Properties predicted by machine learning for known or invented materials (not first-principles results).

formula, symmetry, case, theory, migration energy ΔEm [eV]
Mg3MnHg6Te10, C2, "Te migration by the vacancy mechanism, charge: -2, path: the easiest", ML-HSE06 on a learned potential's paths, 1.05